amorphous Al0.59Sc0.41O0.95N0.37; ML-r2SCAN meta-GGA (remark: a learned potential made the glass); energy of formation per atom -2.73 eV per atom
ordered Mg0.25Zn0.75O (space group Pmn2_1), Al_Zn; ML-HSE06 hybrid DFT (remark: further charges may be stable); (+/0) donor level above the valence band 3.18 eV
diphosphorus trisulfide (space group C2/m); ML-HSE06 hybrid DFT; estimated energy band gap 1.50 eV
Hf2Ge (space group I4/mcm); ML-PBEsol with spin–orbit coupling; bulk resistivity at room temperature 25.4 μΩ-cm
BaBi6O4(PO4)4 (space group P-1); ML-r2SCAN meta-GGA; average electron effective mass 1.78 mₑ
Sc7C5 (space group C2/m); ML-r2SCAN meta-GGA; shear modulus 60 GPa
Hf5Rh2 (space group C2/c), (001) surface; ML-r2SCAN meta-GGA; surface energy 2.01 J/m2
Ag5SbS4 (space group Immm), V_S, growth conditions most conducive to defect formation; ML-r2SCAN+rVV10 with HSE06 band edges (remark: further charges may be stable); formation energy with the Fermi level at midgap 0.99 eV
bixbyite gadolinium oxide, Gd vacancy hopping, ion charge: 3, path: the easiest; ML-HSE06 on a learned potential's paths; activation energy for migration 2.45 eV
KLaO2(10-14) [R-3m] with an In4Se3(100) [Pnnm] overlayer, coincidence cell 2; ML-r2SCAN+rVV10 with HSE06 band edges; band offset VBM(In4Se3) − VBM(KLaO2) 1.69 eV
Fr3As (space group Fm-3m); ML-r2SCAN meta-GGA; K_0 12.5 GPa
amorphous Ag78Ge15Zn7 oxide; ML-r2SCAN+rVV10 (remark: a learned potential made the glass); density 6.95 g/cm³